{"compound": "Pd2Se", "space_group": "I4/mmm", "method": "ML-r2SCAN meta-GGA", "ρ × λ (best axis) [×10⁻¹⁶ Ω m²]": 8.1}
{"compound": "Sc2PdMg9", "space_group": "P4/mmm", "method": "ML-r2SCAN meta-GGA", "ρ × λ (best axis) [×10⁻¹⁶ Ω m²]": 14.0}
{"compound": "Mn2CaAl", "space_group": "Pmmm", "method": "ML-r2SCAN meta-GGA", "ρ × λ (best axis) [×10⁻¹⁶ Ω m²]": 14.1}
{"compound": "ZrNiCo2", "space_group": "Cmcm", "method": "ML-r2SCAN meta-GGA", "ρ × λ (best axis) [×10⁻¹⁶ Ω m²]": 14.2}
{"compound": "NbRuB", "space_group": "P-62m", "method": "ML-r2SCAN meta-GGA", "ρ × λ (best axis) [×10⁻¹⁶ Ω m²]": 6.23}
{"compound": "Mn8Ga4SiN3", "space_group": "I4mm", "method": "ML-r2SCAN meta-GGA", "ρ × λ (best axis) [×10⁻¹⁶ Ω m²]": 18.7}
{"compound": "CaY5Rh6", "space_group": "Immm", "method": "ML-r2SCAN meta-GGA", "ρ × λ (best axis) [×10⁻¹⁶ Ω m²]": 14.7}
{"compound": "CaLa3Pt4", "space_group": "R-3m", "method": "ML-r2SCAN meta-GGA", "ρ × λ (best axis) [×10⁻¹⁶ Ω m²]": 14.4}
{"compound": "RhIr2Pt6", "space_group": "Fmmm", "method": "ML-r2SCAN meta-GGA", "ρ × λ (best axis) [×10⁻¹⁶ Ω m²]": 5.01}
{"compound": "InFe4S8", "space_group": "R-3m", "method": "ML-r2SCAN+rVV10", "ρ × λ (best axis) [×10⁻¹⁶ Ω m²]": 34.4}
{"compound": "BaLi6Eu2Ge3", "space_group": "R-3m", "method": "ML-r2SCAN meta-GGA", "ρ × λ (best axis) [×10⁻¹⁶ Ω m²]": 128}
{"compound": "La3Sn5Ag2", "space_group": "P4/mbm", "method": "ML-r2SCAN meta-GGA", "ρ × λ (best axis) [×10⁻¹⁶ Ω m²]": 20.3}
{"compound": "Lu3S", "space_group": "Pnma", "method": "ML-r2SCAN meta-GGA", "ρ × λ (best axis) [×10⁻¹⁶ Ω m²]": 30.3}
{"compound": "Pd13Ga2", "space_group": "P-1", "method": "ML-r2SCAN meta-GGA", "ρ × λ (best axis) [×10⁻¹⁶ Ω m²]": 10.7}
{"compound": "CaZr3Ga2BN5", "space_group": "P4/nmm", "method": "ML-r2SCAN meta-GGA", "ρ × λ (best axis) [×10⁻¹⁶ Ω m²]": 16.4}
{"compound": "Sc2CoAgC", "space_group": "P4/mmm", "method": "ML-r2SCAN meta-GGA", "ρ × λ (best axis) [×10⁻¹⁶ Ω m²]": 20.6}
{"compound": "Li6Fe12Si4Ge8Pt3", "space_group": "Pmm2", "method": "ML-r2SCAN meta-GGA", "ρ × λ (best axis) [×10⁻¹⁶ Ω m²]": 25.3}
{"compound": "Ba2Ca3Se4", "space_group": "Cm", "method": "ML-r2SCAN meta-GGA", "ρ × λ (best axis) [×10⁻¹⁶ Ω m²]": 61.9}
{"compound": "CaHf3", "space_group": "I4/mmm", "method": "ML-r2SCAN meta-GGA", "ρ × λ (best axis) [×10⁻¹⁶ Ω m²]": 17.8}
{"compound": "WCoP2", "space_group": "P1", "method": "ML-r2SCAN meta-GGA", "ρ × λ (best axis) [×10⁻¹⁶ Ω m²]": 28.5}
{"compound": "TiPt2Zn", "space_group": "I4/mmm", "method": "ML-r2SCAN meta-GGA", "ρ × λ (best axis) [×10⁻¹⁶ Ω m²]": 32.5}
{"compound": "Ru4Ni15Zr", "space_group": "P4/mmm", "method": "ML-r2SCAN meta-GGA", "ρ × λ (best axis) [×10⁻¹⁶ Ω m²]": 10.1}
{"compound": "HfTaAl4", "space_group": "Cmmm", "method": "ML-r2SCAN meta-GGA", "ρ × λ (best axis) [×10⁻¹⁶ Ω m²]": 12.8}
{"compound": "MgAu5Zr", "space_group": "P4/mmm", "method": "ML-r2SCAN meta-GGA", "ρ × λ (best axis) [×10⁻¹⁶ Ω m²]": 11.4}
{"compound": "Sr2Cr12Ti7", "space_group": "I4/mmm", "method": "ML-r2SCAN meta-GGA", "ρ × λ (best axis) [×10⁻¹⁶ Ω m²]": 18.4}
{"compound": "CaIrSi2", "space_group": "Cmcm", "method": "ML-r2SCAN meta-GGA", "ρ × λ (best axis) [×10⁻¹⁶ Ω m²]": 10.5}
{"compound": "AuNb2Bi4", "space_group": "C2/m", "method": "ML-r2SCAN+rVV10", "ρ × λ (best axis) [×10⁻¹⁶ Ω m²]": 16.2}
{"compound": "Ca3InGa2Fe6Cu3Pd3", "space_group": "P-6m2", "method": "ML-r2SCAN meta-GGA", "ρ × λ (best axis) [×10⁻¹⁶ Ω m²]": 16.7}
{"compound": "Ce7In3N2", "space_group": "Cmmm", "method": "ML-r2SCAN meta-GGA", "ρ × λ (best axis) [×10⁻¹⁶ Ω m²]": 25.5}
{"compound": "Ca3Pd9Fe2", "space_group": "Cmc2_1", "method": "ML-r2SCAN meta-GGA", "ρ × λ (best axis) [×10⁻¹⁶ Ω m²]": 22.2}
{"compound": "Ti4N5Se", "space_group": "C2/m", "method": "ML-r2SCAN+rVV10", "ρ × λ (best axis) [×10⁻¹⁶ Ω m²]": 20.5}
{"compound": "Nb2IrRh3", "space_group": "Cmmm", "method": "ML-r2SCAN meta-GGA", "ρ × λ (best axis) [×10⁻¹⁶ Ω m²]": 10.0}